| Compound | Space group | Method | Remark | Spin polarisation of current [%] |
|---|---|---|---|---|
| monoclinic Ba6NiRh2 | P2_1/c, monoclinic | ML-r2SCAN | - | -1 |
| Cr2NiGa | I-4m2 | ML-r2SCAN | - | 15 |
| Ni6AlSb | P4/mmm | ML-r2SCAN | - | 17 |
| tetragonal VRh5Zn4 | P4/mmm, tetragonal | ML-r2SCAN | - | -11 |
| ZrTiNi2N4 | P6/mmm | ML-r2SCAN | - | 5 |
| orthorhombic Ni7Pt5 | Pmmm, orthorhombic | ML-r2SCAN | - | 38 |
| tetragonal VRh4NiAl2 | P4/mmm, tetragonal | ML-r2SCAN | - | 26 |
| monoclinic Ca2NiIr3Bi4 | Cm, monoclinic | ML-r2SCAN | - | 16 |
| monoclinic Ta8GaCu13Au3 | C2/m, monoclinic | ML-r2SCAN | - | 3 |
| orthorhombic Gd15Dy5Sb4 | C222_1, orthorhombic | ML-r2SCAN | 4f moments left out | 7 |
| rhombohedral ordered Ti0.25Zr0.75Mn2 | R3m, rhombohedral | ML-r2SCAN | - | 19 |
| ScMnSi | P-62m | ML-r2SCAN | - | 12 |
| orthorhombic KAlNi4Bi2O12 | Amm2, orthorhombic | ML-r2SCAN+U | - | 100 |
| tetragonal Ta8MnNbN2 | P4/nmm, tetragonal | ML-r2SCAN | - | -3 |
| trigonal CeNb2Fe9Co | P-31m, trigonal | ML-r2SCAN | - | 24 |
| cubic Sr4PdFe3O12 | Im-3m, cubic | ML-r2SCAN+U | - | 79 |